Estimates, from a fitted model

For each compound: ML-estimated band gap [electron volts]; ML-estimated static relative permittivity; ML-estimated highest phonon frequency [wavenumbers]
EuCu$_{2}$Ge$_{0.8}$Si$_{0.2}$S$_{4}$ is 2.26 11 450
Si$_{0.9}$Ge$_{0.1}$O$_{2}$ [#136] is 7.82 11 970
Ba0.95Eu0.05Se is 2.98 12 130
C$_{7}$H$_{5}$ClNS is 2.28 4.2 3200
As$_{2}$Pd$_{3}$S$_{7.84}$Se$_{0.16}$ is 1.79 9 480
EuGdNiS$_{3}$ is 1.18 17 310
Ge$_{3.6}$Sn$_{0.4}$TeSe$_{3}$ is 0.77 69 200
Hf$_{2.85}$Sn$_{0.15}$P$_{2}$O$_{9}$ is 4.84 15 1100